Rough figures, taken from calculations and perturbed at random

compound	symmetry	system	theory	remark	result
Al2O3	-	Sb atom at an interstitial site [-1], θ-phase	approximate HSE06	-	migration barrier (along [0 1 0]) 0.48 eV
3C-SiC	-	Al_Si substitution next to a boron atom occupying a silicon site	approximate HSE06	Al_Si(0) may not be converged	binding energy, neutral complex from neutral partners 0.69 eV
polar orthorhombic HfO2	-	N on O's site next to Sc on Hf's site	approximate HSE06	-	transition level for +3/+2 relative to the VBM 1.73 eV
diamond cubic Si	Fd-3m	Sb on Si's site next to Se on Si's site	approximate HSE06	-	ε(+1/0) − E_V 1.5 eV
β-Ga2O3	C2/m	Fe_Ga-H_i complex	approximate HSE06	-	ε(+1/0) referenced to the valence band edge 3.37 eV
cubic CdTe	-	Cd monovacancy paired with Br occupying one Te site at nearest-neighbour distance	approximate HSE06	-	binding energy when E_F lies at the conduction band's bottom 0.82 eV
fluorite CaF2	-	nearest-neighbor pair of a vacant F site and substitutional Na on the Ca sublattice	approximate HSE06	-	binding energy (positive if they attract) (Fermi level at the conduction band's bottom) -0.85 eV
alpha-quartz GeO2	-	missing oxygen atom beside yttrium substituting for germanium	approximate HSE06	the host may rearrange around Y_Ge–v_O(-1)	+1/-1 level, VBM-referenced 4.06 eV